Machine-learning estimates, not calculations

{"compound": "film of face-centered cubic Pd(100) on monoclinic Pd7Se2(001)", "method": "surrogate r²SCAN+rVV10", "work of separation [J/m²]": 2.98}
{"compound": "P63/mmc Tc(10-10) on P42/mnm MoO2(101)", "method": "surrogate r²SCAN+rVV10", "work of separation [J/m²]": 2.9}
{"compound": "film of tetragonal Ta2B(211) on cubic GaSb(110)", "method": "surrogate r²SCAN+rVV10", "remark": "this method failed a lab check: work of separation", "work of separation [J/m²]": 2.23}
{"compound": "film of cubic CoSi2(111) on hexagonal Cd(0001)", "method": "surrogate r²SCAN+rVV10", "work of separation [J/m²]": 1.34}
{"compound": "Fd-3m ZrMo2(111) on P-6m2 LiPd(0001)", "method": "surrogate r²SCAN+rVV10", "work of separation [J/m²]": 4.13}
{"compound": "film of tetragonal FePt(101) on cubic V3Ge(100)", "method": "surrogate r²SCAN+rVV10", "work of separation [J/m²]": 4.22}
{"compound": "film of rhombohedral NaYS2(10-14) on orthorhombic SrZrO3(101)", "method": "surrogate r²SCAN+rVV10", "work of separation [J/m²]": 1.71}
{"compound": "P6/mmm LaCu2(0001) on Pnnm NiSb2(010)", "method": "surrogate r²SCAN+rVV10", "work of separation [J/m²]": 2.11}
{"compound": "film of α-GaF3(01-12) on orthorhombic LaAsTe(001)", "method": "surrogate r²SCAN+rVV10", "work of separation [J/m²]": 0.85}
{"compound": "film of cubic MgPd(100) on face-centered cubic Ag(111)", "method": "surrogate r²SCAN+rVV10", "work of separation [J/m²]": 2.45}
{"compound": "film of face-centered cubic Pt(111) on orthorhombic YGe(001)", "method": "surrogate r²SCAN+rVV10", "work of separation [J/m²]": 3.68}
{"compound": "film of body-centered cubic Nb(110) on orthorhombic Ta5B6(010)", "method": "surrogate r²SCAN+rVV10", "work of separation [J/m²]": 5.89}